Within ML-r²SCAN with HSE06 band edges, Ag vacancy in Cs3AgPb4 [C2221] (remark: further charges may be stable) is found to have a transition level above valence band (+1/0) of 0.22 eV. Within ML-r²SCAN, Y3Co2In [P4/mmm] (remark: without LO-TO splitting) is found to have a top optical phonon of 206 cm⁻¹. Within ML-r²SCAN, a (21-31) slab of Sn₂Pd₄Cs₃ [P-6, No. 174] is found to have a work function of 2.40 eV. Within ML-r²SCAN with HSE06's shift, melt-quenched amorphous Ga-Ge-Se (36 at.% Ge and 21 at.% Se, balance Ga) (remark: a learned potential made the glass; this method failed a lab check) is found to have an estimated Tauc gap of 0.74 eV. Within ML-r²SCAN+rVV10, the (112) surface of Cu2S [Imm2] is found to have a work function of 5.05 eV. Within ML-r²SCAN+rVV10, the (12-1) surface of Cs7SbTe2 [P2/m] is found to have an ionization potential of 1.91 eV. A (221) slab of Ge₉Sb₉Au₂ [P-42m, No. 111] was studied in ML-r²SCAN, where its surface energy equals 0.54 J/m². the Si₁₋ₓGeₓ (x = 0.84375)/Si heterojunction, pseudomorphic on Si₀.₅Ge₀.₅(001) was studied in ML-HSE06 with spin–orbit coupling (remark: this method failed a lab check), where its hole barrier from the first layer into the second equals 0.63 eV. Within ML-r²SCAN, a (001) slab of Pt₅V₃ [P4/mmm, No. 123] is found to have a work function of 4.83 eV. Within ML-evGW0, CH₃KN₂O [Pbca, No. 61] is found to have an estimated band gap of 8.13 eV. Within ML-r²SCAN and r²SCAN+rVV10, Tl₃AcLi₃NaCl₁₀ [P1, No. 1] is found to have a static permittivity of 12.3. Within ML-r²SCAN+rVV10, a (10-11) slab of Ga₂AlSb₃O₉ [R-3, No. 148] is found to have a surface energy of 0.82 J/m².